melt-quenched amorphous As₂₅Ge₁₉Se₅₆ | ML-r2SCAN+D3 (remark: a learned potential made the glass) | formation energy: -0.1 eV/atom
non-crystalline Ge–Al–Y–O–N (20.2 at.% Ge, 14.1 at.% Al, 6.1 at.% Y, 37.6 at.% O and 22.1 at.% N) | ML-r2SCAN (remark: a learned potential made the glass) | formation energy: -2.0 eV/atom
melt-quenched amorphous Ge₆₁Se₃₉ | ML-r2SCAN+D3 (remark: a learned potential made the glass) | formation energy: -0.1 eV/atom
melt-quenched amorphous As₃₂Te₄₇Se₂₁ | ML-r2SCAN+D3 (remark: a learned potential made the glass) | formation energy: 0.1 eV/atom
amorphous As15Ga26Se59 | ML-r2SCAN+D3 (remark: a learned potential made the glass) | formation energy: -0.4 eV/atom
melt-quenched amorphous Si₃₅Ge₂₂Ga₁₀S₃₃ | ML-r2SCAN+D3 (remark: a learned potential made the glass) | formation energy: -0.3 eV/atom
melt-quenched amorphous Ge₄₉As₄S₄₇ | ML-r2SCAN+D3 (remark: a learned potential made the glass) | formation energy: -0.1 eV/atom
melt-quenched amorphous Ge₄₀Ga₄Te₅₆ | ML-r2SCAN+D3 (remark: a learned potential made the glass) | formation energy: 0.0 eV/atom
melt-quenched amorphous 90.6GeO₂-4.2Y₂O₃-5.2TiO₂ (mol%) | ML-r2SCAN (remark: a learned potential made the glass) | formation energy: -2.3 eV/atom
melt-quenched amorphous 59.6SiO₂-34SrO-6.4Ta₂O₅ (mol%) | ML-r2SCAN (remark: a learned potential made the glass) | formation energy: -3.1 eV/atom
melt-quenched amorphous Si₀.₅₂La₀.₄₈O₁.₆₃₁N₀.₀₈₆ | ML-r2SCAN (remark: a learned potential made the glass) | formation energy: -3.3 eV/atom
melt-quenched amorphous 70.1SiO₂-16.9La₂O₃-9.1Ta₂O₅-3.9Al₂O₃ (mol%) | ML-r2SCAN (remark: a learned potential made the glass) | formation energy: -3.2 eV/atom
melt-quenched amorphous Ga₂₅Si₉Te₆₆ | ML-r2SCAN+D3 (remark: a learned potential made the glass) | formation energy: -0.1 eV/atom
melt-quenched amorphous Si₀.₈₅Sc₀.₁₅O₀.₉₆₂N₀.₆₄₂ | ML-r2SCAN (remark: a learned potential made the glass) | formation energy: -2.2 eV/atom
melt-quenched amorphous Si₀.₆₄Sr₀.₃₁Ti₀.₀₅O₁.₀₈₇N₀.₄₀₂ | ML-r2SCAN (remark: a learned potential made the glass) | formation energy: -2.5 eV/atom
melt-quenched amorphous Al₀.₄₈Si₀.₃₇Ta₀.₁₅O₁.₄₇₅N₀.₂₄ | ML-r2SCAN (remark: a learned potential made the glass) | formation energy: -2.7 eV/atom
melt-quenched amorphous Se₁₉Ge₁₃S₆₈ | ML-r2SCAN+D3 (remark: a learned potential made the glass) | formation energy: -0.1 eV/atom
melt-quenched amorphous 52MgO-32SrO-16SiO₂ (mol%) | ML-r2SCAN (remark: a learned potential made the glass) | formation energy: -3.0 eV/atom
melt-quenched amorphous Al₀.₄₉Si₀.₄₈La₀.₀₃O₁.₃₇₆N₀.₂₄₃ | ML-r2SCAN (remark: a learned potential made the glass) | formation energy: -2.7 eV/atom
melt-quenched amorphous Sb₉Ge₁₄Se₆₃S₁₄ | ML-r2SCAN+D3 (remark: a learned potential made the glass) | formation energy: -0.1 eV/atom
melt-quenched amorphous Si₃₇Ge₁₄Se₄₉ | ML-r2SCAN+D3 (remark: a learned potential made the glass) | formation energy: -0.2 eV/atom
melt-quenched amorphous 37Al₂O₃-27.4MgO-26SiO₂-9.6TiO₂ (mol%) | ML-r2SCAN (remark: a learned potential made the glass) | formation energy: -3.1 eV/atom
melt-quenched amorphous La₀.₅₁Ta₀.₂₅Si₀.₂₄O₁.₀₅₅N₀.₅₄₃ | ML-r2SCAN (remark: a learned potential made the glass) | formation energy: -2.7 eV/atom
amorphous Sb56Ta44 oxynitride with 30% N | ML-r2SCAN (remark: a learned potential made the glass) | formation energy: -1.8 eV/atom